Surrogate-model predictions for known or invented materials

We ran ML-r²SCAN+rVV10 shifted to the HSE06 gap on In₂SrTe₂Se₂ (space group Cccm, no. 66) and found that its ideal solar cell efficiency η (thickness L = 0.5 μm, direct absorption) is 7.7 %.
We ran ML-DFT (r2SCAN) on Mg₃LaSi₈ (space group P4̄m2, no. 115) and found that its net magnetic moment μ is 0.000 μB/atom.
We ran ML-DFT (r2SCAN) on Pt₂Pd₁₈In₃Mg (space group Cm, no. 8) and found that its lowest plasmon frequency is 16.4 eV.
When a Sc interstitial (Scᵢ) in ScNdO₃ (space group Ibca, no. 73) (at the chemical potential limit most favorable to the defect) is calculated with ML-r²SCAN with HSE06 band edges (remark: further charges may be stable), the formation energy at the VBM for charge state 0 is 3.44 eV.
When PdIr₂Sn₄Ni₂Zn₃Y₃ (space group Pmm2, no. 25) is calculated with ML-DFT (r2SCAN), the percentage of solar radiation absorbed by an opaque slab is 43.0 %.
When CaIr3Si2 (space group P6/mmm) is calculated with ML-r²SCAN+rVV10, the R(633 nm) is 62.0 %.
When CrPS₄ (space group P1̄, no. 2) is calculated with ML-r²SCAN+rVV10, the phonon free energy at 50 K is 51.4 meV atom⁻¹.
We ran ML-DFT (r2SCAN) on LaIr2Al2 (space group P4/mmm) (remark: probably metallic, and in good metals electrons carry most of the heat) and found that its amorphous limit of the lattice thermal conductivity is 0.696 W/m·K.